Ca2Lu3InNi2O10 [Pnma] was studied in ML-r²SCAN, where its mass density equals 7.4 g/cm^3.

magnesium palladium oxide (Mg₂Pd₃O₈) [P6₃mc, #186] was studied in ML-r²SCAN+U, where its F_vib including zero-point energy at 200 K equals 69 meV per atom.